Surrogate-model predictions

surrogate r2SCAN+rVV10 predicts that P4/mmm FePd(101) on P63mc MgTe(10-10) (remark: this method failed a lab check: work of separation) has a work of separation of 1.17 J/m².
surrogate r2SCAN+rVV10 predicts that a rhombohedral Sb (0001)/orthorhombic Rb2P3 (111) junction (remark: this method failed a lab check: work of separation) has a work of separation of 0.38 J/m².
surrogate r2SCAN+rVV10 gives Fm-3m TiC(100) on Pnma BaBr2(100) (remark: this method failed a lab check: work of separation) a work of separation of 0.3 J/m².
surrogate r2SCAN+rVV10 gives a C15 NdMg2 (110)/B2 TiTc (110) junction a work of separation of 2.92 J/m².
surrogate r2SCAN+rVV10 gives Pnma CaSnO3(001) on P42/mnm CoF2(100) a work of separation of 2.06 J/m².
surrogate r2SCAN+rVV10 predicts that a rhombohedral Sb (0001)/cubic AlP (111)B junction (remark: this method failed a lab check: work of separation) has a work of separation of 0.34 J/m².
surrogate r2SCAN+rVV10 predicts that a face-centered cubic Ni (100)/NaCl-type LiH (100) junction (remark: this method failed a lab check: work of separation) has a work of separation of 1.84 J/m².
surrogate r2SCAN+rVV10 gives an orthorhombic RuB2 (001)/AlB2-type ThNi2 (0001) junction a work of separation of 4.82 J/m².